Estimated by a model fitted to DFT

With ML-r2SCAN+rVV10, we obtain for Y2BiO2 (103) (I4/mmm)/ZrSi (111) (Cmcm) a work of separation of 1.43 J/m².
Calculations on Fm-3m CoSi2(110) on Cmcm NbB(010) with ML-r2SCAN+rVV10 yield a work of separation of 4.33 J/m².
Calculations on Au (100) (Fm-3m)/Mo3Si (100) (Pm-3n) with ML-r2SCAN+rVV10 yield a work of separation of 3.43 J/m².
With ML-r2SCAN+rVV10, we obtain for WSi2 (101) (I4/mmm)/Tm (0001) (P63/mmc) a work of separation of 3.86 J/m².
Calculations on YPd3 (100) (Pm-3m)/FePt (101) (P4/mmm) with ML-r2SCAN+rVV10 yield a work of separation of 3.18 J/m².
Calculations on Pa-3 FeS2(100) on P21/m HfSe3(001) with ML-r2SCAN+rVV10 yield a work of separation of 0.35 J/m².
With ML-r2SCAN+rVV10, we obtain for Sr(001) on V-ended V3Si(001) (A15 structure) (remark: this method has passed no lab check, and failed one on pairs that react) a work of separation of 1.77 J/m².
Calculations on TaN (100) (Fm-3m)/Mo2N (001) (I41/amd) with ML-r2SCAN+rVV10 yield a work of separation of 3.61 J/m².